# Predictions of a model fitted to DFT for possibly hypothetical materials (not simulated directly)

According to ML-r²SCAN, Ca3La4Sn4Rh5 in I-4m2, #119 has a ΔEf of -0.80 eV atom⁻¹. At the ML-r²SCAN level, ZrCr2Si6 in Pmmm, #47 shows a bare plasma frequency ωpl of 2.02 eV. According to ML-DD-RSH-CAM, As vacancy in CdAlSiAs3 in P31 (remark: further charges may be stable) has a (0/-1) acceptor level above the valence band of 0.78 eV. According to ML-r2SCAN+rVV10, IrSb2 in I4122 (temperature: 300) has a r2SCAN-BTE orientationally averaged lattice thermal conductivity at 300 K in the isotopically pure limit of 10.9 W/m·K.